ordered Mg2FeGa0.5Al0.5 (P-6m2, #187) by ML-r2SCAN -> reflectance at 450 nm 57.2 %
CaSr3Cd2Se6 (C2/m, #12) by ML-r2SCAN and r2SCAN+rVV10 -> electronic polarizability 49.3 Å³ per formula unit
Cr2GeS4 (Pnma, #62), at 300 kelvin by ML-r2SCAN -> phonon thermal conductivity for a grain size of 100 nm 3.52 W m-1 K-1
BiCa2PO6 (Cmc21, #36) by ML-r2SCAN -> electronic polarizability 14.8 Å³ per formula unit
TiPt2Ni4Co (P2/m, #10) by ML-r2SCAN -> calculated density 12.4 g/cm^3
ZrCoCu2Br8 (I-4m2) by ML-r2SCAN+rVV10 shifted to the HSE06 gap -> zero-frequency electronic birefringence Δn(0) 0.104
Mg15Cr3Sn2Ir15 (R-3m) by ML-r2SCAN -> ⟨ε2^inter⟩ (800–2500 nm) 41.9
CrNb12 (R-3m, #166) by ML-r2SCAN -> reflectance at 450 nm 60.8 %